Machine-learning estimates, not calculations

compound	space group	case	method	remark	result
wurtzite GaN	P63mc	complex of Ag in place of one Ga atom and C substituting for N	estimated HSE06	shallow levels aren't counted	energy of the +1/-1 transition above the valence band top 1.27 eV
bulk hexagonal BN	-	W on B's site next to interstitial Cu	ML-estimated HSE06	shallow levels aren't counted	ε(+2/+1) measured down from the conduction band edge 3.22 eV
monoclinic ZrO2	P21/c	Ba on the Zr sublattice paired with an interstitial Cu atom at nearest-neighbour distance	ML-predicted HSE06	-	binding energy of the complex formed via Ba_Zr(-1) + Cu_i(+2) → Ba_Zr–Cu_i(+1) 0.74 eV
monoclinic HfO2	-	nearest-neighbour configuration of Cu substituting for Hf and substitutional W on the Hf site	ML-estimated HSE06	-	association energy for Cu_Hf(-2) + W_Hf(+1) → Cu_Hf–W_Hf(-1) 1.45 eV
3C-SiC	F-43m	extra Fe atom between lattice sites next to the Cu-on-Si substitution	ML-HSE06	shallow levels aren't counted	transition level above valence band (-1/-2) 2.2 eV
diamond-cubic Ge	Fd-3m	substitutional Bi on the Ge site adjacent to N substituting for Ge	ML-predicted HSE06	-	binding energy, neutral complex from neutral partners 1.69 eV
ZnS	F-43m	interstitial molybdenum diffusion, zinc-blende, charge +3	surrogate r2SCAN	-	migration barrier 1.36 eV
zinc-blende InP	-	O_P-Mn_i pair	ML-estimated HSE06	-	pair binding energy for a Fermi level at the conduction band's bottom 0.75 eV
θ-Al2O3	C2/m	S on O's site next to interstitial Be	estimated HSE06	-	binding energy of the complex formed via S_O(0) + Be_i(+2) → S_O–Be_i(+2) 0.18 eV
β-Ga2O3	-	C_Ga-N_O complex	ML-estimated HSE06	-	binding energy, neutral complex from neutral partners 3.09 eV
hafnon, HfSiO4	-	interstitial Sc atom [+3]	ML-predicted HSE06	-	migration barrier 0.76 eV
beta-Si3N4	P63/m	complex of Al replacing a Si atom and a Fe atom at an interstitial site	estimated HSE06	-	binding energy when E_F lies at the valence band's top 1.42 eV
2H-AlN	-	nearest-neighbour configuration of one I atom in place of a host N atom and Nb substituting for Al	surrogate HSE06	-	complex binding energy for total charge -2 1.83 eV
wurtzite ZnO	-	Na at a Zn site paired with substitutional Na on the Zn sublattice	ML-HSE06	-	binding energy at E_F = the conduction band's bottom -0.56 eV
silicon	-	first-neighbour pair formed by an interstitial Fe atom and interstitial K	ML-predicted HSE06	shallow levels aren't counted	ε(+2/+1) referenced to the valence band edge 0.35 eV
bixbyite In2O3	-	one Cu atom in place of a host In atom next to the Li_In substitutional defect	surrogate HSE06	-	pair binding energy at total charge +1 1.05 eV